Learned estimates of DFT results for possibly hypothetical materials (not first-principles results)

- Ge3C3Sb2 (P-3m1): ML-r2SCAN+rVV10, quasi-harmonic to first order mean linear thermal expansion coefficient at 300 K from r2SCAN 6.8 ppm/°C
- InCd6Mg11Se6S12 (P3): ML-DFT (r2SCAN) average linear thermal expansion coefficient at 300 K 6.2 ppm/°C
- sodium aluminum selenide (NaAlSe2) (I-42d): ML-r2SCAN+rVV10, quasi-harmonic to first order mean linear thermal expansion coefficient at 300 K from r2SCAN 12.9 ppm/°C
- La15Lu15Ge18O2 (R3m): ML-DFT (r2SCAN) average linear thermal expansion coefficient at 300 K 10.1 ppm/°C
- NiMgP2S6 (Cm): ML-r2SCAN+rVV10, quasi-harmonic to first order mean linear thermal expansion coefficient at 300 K from r2SCAN 11.8 ppm/°C
- TaVGeMoO10 (P1): ML-r2SCAN, quasi-harmonic to first order mean linear thermal expansion coefficient at 300 K from r2SCAN 7.6 ppm/°C
- manganese oxide (Mn5O9) (P-1): ML-r2SCAN, quasi-harmonic to first order mean linear thermal expansion coefficient at 300 K from r2SCAN 6.2 ppm/°C
- MoBSe (R-3m): ML-r2SCAN+rVV10, quasi-harmonic to first order mean linear thermal expansion coefficient at 300 K from r2SCAN 7.0 ppm/°C
- LaOs2P2 (I4/mmm): ML-r2SCAN, quasi-harmonic to first order mean linear thermal expansion coefficient at 300 K from r2SCAN 7.5 ppm/°C
- nickel(II) metavanadate (Pmc2_1): ML-DFT (r2SCAN) average linear thermal expansion coefficient at 300 K 9.5 ppm/°C
- tricalcium diphosphide (Ia-3): ML-DFT (r2SCAN) average linear thermal expansion coefficient at 300 K 9.7 ppm/°C
- Ge3B12As (C2/m): ML-r2SCAN, quasi-harmonic to first order mean linear thermal expansion coefficient at 300 K from r2SCAN 3.4 ppm/°C
- SnCuLuAsSe3 (I4/mmm): ML-DFT (r2SCAN) average linear thermal expansion coefficient at 300 K 13.8 ppm/°C
- Sn2Be2AsP3 (C2): ML-DFT (r2SCAN) average linear thermal expansion coefficient at 300 K 5.7 ppm/°C
- lithium gold silicide (LiAu2Si) (Pnma): ML-r2SCAN, quasi-harmonic to first order mean linear thermal expansion coefficient at 300 K from r2SCAN 20.3 ppm/°C
- CaSiSb2RuO12 (P-31m): ML-r2SCAN, quasi-harmonic to first order mean linear thermal expansion coefficient at 300 K from r2SCAN 7.2 ppm/°C